Throughout this document, values are a machine-learned model's estimates of what the named functional would produce, not calculations or measurements. Some random noise has been added.

The impurity-modified work of separation that ML-estimated r2SCAN+rVV10 assigns to Pb(111) on HfGeO4(112) (scheelite structure) with 4.7 atoms/nm² of N between them (remark: this method failed a lab check: a work of adhesion's change between two substrates) is 0.4 J/m².
This section concerns TiN(001) on MnP-type PtSi(111) with H at an areal density of 12.8 nm^-2 where the two meet (remark: this method has passed no lab check, and failed one on pairs that react), whose interfacial work of separation (both surfaces relaxed, impurity retained by the one that binds it more strongly) in ML-estimated r2SCAN+rVV10 is 0.28 J/m².
The ML-estimated r2SCAN number for the work of separation of TiAl(101) on IrO2(100) (rutile structure) with 12.7 atoms of H per square nanometre between them (remark: not checked against measurements) is 3.8 J/m².
Modelling the Sb(0001)/wurtzite-type AlN(11-20) boundary decorated with an amount of Cl equivalent to 1.14 ML (remark: this method failed its lab check) with ML-estimated r2SCAN+rVV10, one finds that the work of separation (relaxed, with the impurity staying on whichever surface gives the lower energy) is 0.3 J/m².
Here the separation energy per unit area (after relaxation, impurity kept on the side that minimizes the energy) for the Zn(0001)/antifluorite-type Li2O(110) stack with 3.4 Mg atoms per square nanometre between the layers (remark: this method failed a lab check: a work of adhesion's change between two substrates) is given by ML-estimated r2SCAN+rVV10 as 1.38 J/m².
For the Au(111)/BaSO4(100) (baryte structure) interface after the addition of 6.9 S atoms per square nanometre (remark: this method failed a lab check: a work of adhesion's change between two substrates), the relaxed separation energy per unit area expected from ML-estimated r2SCAN+rVV10 is 0.4 J/m².
Going by ML-estimated r2SCAN, the interfacial work of separation for an interface holding 1/3 ML of N between Pb(111) and MoSi2(001) (molybdenum disilicide structure) (remark: not checked against measurements) should be 0.78 J/m2.
ML-estimated r2SCAN+rVV10 predicts the relaxed work of separation for In(101) deposited over 5.4 Zr atoms per square nanometre on rock salt-type LiF(001) (remark: this method failed a lab check: a work of adhesion's change between two substrates) to be about 0.69 J/m2.
